Surrogate-model predictions for materials that may not exist (not first-principles results)

| Formula | Symmetry | System | Functional | Remark | Result |
|---|---|---|---|---|---|
| selenium in cobalt at 700 K | - | - | ML-r2SCAN | - | grain boundary segregation free energy -0.77 eV |
| AgHfF2(01-111) surface | R-3m | - | ML-r2SCAN+rVV10 | - | WF 3.84 eV |
| NiFe10Ga3C | Fmm2 | - | ML-r2SCAN | - | shear modulus 65 GPa |
| Zn2UTeO8 | P21/c | - | ML-r2SCAN | - | shear modulus 48.5 GPa |
| SrCu2O2(100) on InBO3(10-11) | - | - | ML-r2SCAN+rVV10 with HSE06 band edges | - | valence-band edge of the film above that of the substrate 2.63 eV |
| GaSnTaO6(11-1) surface | P2/c | from the bulk band edges | ML-HSE06 | - | ionization potential 8.85 eV |
| Sr2Ir(0001) surface | P-3m1 | - | an ML model of the study of adsorption in HSE06+D4 (starting from r2SCAN's structures) | - | H* adsorption energy ΔE_ads (hybrid DFT, HSE06+D4) -0.84 eV |
| Ag2ZnGeSe4 | Pc | - | ML-r2SCAN | without LO-TO splitting | highest Γ-point phonon frequency 267 cm⁻¹ |